Estimates for ideal, clean interfaces

| Crystal | Theory | Remark | Work of separation [J/m²] |
|---|---|---|---|
| tetragonal SrWO₄(001) covered by fcc Pt(110) | ML-r2SCAN+rVV10 | this method failed a lab check: work of separation | 0.98 |
| CsCl-type SmRh(110) covered by cubic V₃Ge(100) | ML-r2SCAN+rVV10 | - | 3.17 |
| tetragonal CoPt(100) covered by tetragonal Zr₅Te₄(110) | ML-r2SCAN+rVV10 | - | 2.51 |
| fluorite ThO₂(111) covered by fcc Au(100) | ML-r2SCAN+rVV10 | this method failed a lab check: work of separation | 0.83 |
| orthorhombic ZrGeTe₄(010) covered by cubic Cu₃NbSe₄(110) | ML-r2SCAN+rVV10 | - | 0.34 |
| hexagonal La(0001) covered by hexagonal Ta₅N₆(0001) | ML-r2SCAN+rVV10 | - | 2.47 |
| fcc Pd(111) covered by B2 ErMg(100) | ML-r2SCAN+rVV10 | - | 4.48 |
| V(110)/TiSi₂(010) (C49 structure) interface | ML-r2SCAN+rVV10 | this method has passed no lab check, and failed one on pairs that react | 5 |
| Pb(001)/Li₃PO₄(010) (lithiophosphate structure) interface | ML-r2SCAN+rVV10 | this method failed a lab check: a work of adhesion's change between two substrates | 0.32 |
| Im-3m V(100) on P-3m1 La2O3(0001) | ML-r2SCAN+rVV10 | this method failed a lab check: work of separation | 1.8 |
| tetragonal ZrH₂(101) covered by bcc Li(100) | ML-r2SCAN+rVV10 | - | 1.24 |
| trigonal Pr₂O₂Se(011̄1) covered by B₂₇-TiB(101) | ML-r2SCAN+rVV10 | this method failed a lab check: work of separation | 2.07 |
| Fd-3m LaRh2(100) on Pm-3n V3Ge(100) | ML-r2SCAN+rVV10 | - | 4.17 |
| tetragonal Hf₃Te₂(001) covered by tetragonal MoO₂(101) | ML-r2SCAN+rVV10 | - | 0.62 |
| cubic TbHg(100) covered by tetragonal CoSn₂(110) | ML-r2SCAN+rVV10 | - | 2.83 |
| marcasite-type CuSe₂(001) covered by orthorhombic TiGe₂(111) | ML-r2SCAN+rVV10 | - | 1.21 |